Surrogate-model predictions

Crystal; Case; Functional; Result
SiC; Re(C) diffusing via V(C) in charge state 0, 3C; surrogate HSE06; long-range migration barrier 5.11 eV
monoclinic HfO2; P_Hf with a neighbouring V_Hf in charge state -3; estimated r2SCAN; activation energy for migration 4.94 eV
ZnS; Se_int in the -2 charge state, zinc-blende; ML-predicted r2SCAN; migration barrier 1.06 eV